ML estimates (not first-principles results).

ML-r2SCAN+rVV10 with HSE06 band edges gives N_{S} in Ba₅SSe₄ [#71] (remark: further charges may be stable) a transition level above valence band (0/-1) of 1.8 eV.

ML-r2SCAN+rVV10 predicts that V_{S}⁰ in B₄SSc₂Ti [#187] (μ_S at the S-rich limit) has a formation energy of 4.4 eV.

ML-r2SCAN+rVV10 predicts that CH₅AsHf₃N₂ [#2] has a mean electron effective mass of 1.1 electron masses.

ML-r2SCAN+rVV10 predicts that Rb2ScPuSe4 [P2/m] (remark: without LO-TO splitting) has a highest zone-center phonon frequency of 227 cm⁻¹.

ML-r2SCAN+rVV10 gives amorphous B83Mg17 at 2.393 g/cm³ (remark: a learned potential made the glass) a formation energy of 0.1 eV/atom.

ML-r2SCAN+rVV10 gives AlIn₂SbSe₆ [#26] a hole mass of 1.6 m_e.

ML-r2SCAN meta-GGA predicts that Ba₂Cu₂GaHf₂La₃ [#1] has a bulk modulus of 32 GPa.

ML-r2SCAN meta-GGA gives As₄N₇Rb [#62] a hole mass of 2.4 m_e.

ML-r2SCAN meta-GGA predicts that FO₃ScSn [#190] has an electronic permittivity by r2SCAN of 3.7.

ML-r2SCAN meta-GGA gives BiO₁₉PdSb₇ [#61] an estimated band gap of 0.8 eV.

ML-r2SCAN meta-GGA gives MgZn2N4 [I41/amd] a shear modulus of 38 GPa.

ML-r2SCAN meta-GGA gives AgCaLaZn₃ [#143] a bulk modulus of 53 GPa.

ML-r2SCAN+rVV10 predicts that V_{S}⁰ in Be₄SSe₃ [#115] (μ_S at the S-rich limit) has a formation energy of 5.4 eV.

ML-r2SCAN+rVV10 predicts that amorphous niobium titanium aluminum oxide (Ti/(Nb+Ti+Al) = 0.38, Al/(Nb+Ti+Al) = 0.17) (remark: a learned potential made the glass) has a Young's modulus of 96 GPa.

ML-r2SCAN meta-GGA predicts that CaIn2SnO6 [R-3] has a hole mass of 4 m_e.

ML-r2SCAN+rVV10 predicts that Sr5BiS2N11 [P21] has a formation energy of -0.7 eV per atom.

ML-r2SCAN+rVV10 predicts that BLa₂N₃ [#14] has a shear modulus of 60 GPa.

an ML model of a learned potential predicts that amorphous S55Mg45 oxide has a density of 2.9 g/cm³.

ML-HSE06 hybrid DFT gives RbSe₄TaTl₂ [#121] an estimated band gap of 2.8 eV.

ML-rev-vdW-DF2 gives the (201) surface of Ag₂Se₃ [#12] a work function of 5.3 eV.

ML-r2SCAN+rVV10 with HSE06 band edges gives the Pnnm Pd₂B (101)/P6₃mc AlN (10-10) interface (remark: this method failed a lab check) an electron barrier of 3.2 eV.

ML-r2SCAN+U predicts that As₂CaO₆ [#146] has a formation energy of -1.9 eV per atom.

ML-r2SCANh gives BaTi2SnO6 [R3m] (remark: without LO-TO splitting) a highest zone-center phonon frequency of 804 cm⁻¹.

ML-r2SCAN+rVV10 with HSE06 band edges predicts that a P-4m2 InGaAs₂ (112) [zincblende (110)]/R-3c Al₂O₃ (0001) heterostructure has a valence offset (film less substrate) of 2.9 eV.